Li2NbSbO6 (R3) | ML-DFT (r2SCAN) | m_h* (ab plane): 5 mₑ